Estimates for ideal, clean interfaces

According to estimated r²SCAN+rVV10, P42/nmc ZrO2(001) on Pnma Ca2Sn(001) has an interfacial work of separation of 1.29 J m-2.
According to estimated r²SCAN+rVV10, Fm-3m Cs2SnCl6(110) on Ama2 Sr2SnS4(010) has an interfacial work of separation of 0.26 J m-2.
At the estimated r²SCAN+rVV10 level, SnO2(100) deposited on OsSb2(110) shows an interfacial work of separation of 0.63 J m-2.
According to estimated r²SCAN+rVV10, I-42m V3S(101) on P63/mmc Ti2GaC(0001) has an interfacial work of separation of 3.88 J m-2.